Learned estimates of DFT results (not first-principles results).

Formula	Space group	System	Method	Formation energy E_f [eV]
SrHgGe	P63mc, No. 186	neutral Sr vacancy, strontium-rich environment	ML-r2SCAN	2.57
Sc5Rh2Pt4	Pbam, No. 55	neutral Sc vacancy, scandium-rich environment	ML-r2SCAN	2.90
CaZrN2	Fd-3m, No. 227	neutral N vacancy, nitrogen-rich environment	ML-r2SCAN	2.95
Na2SrSnS4	R3c	neutral S vacancy, S-rich	ML-r2SCAN+rVV10	1.88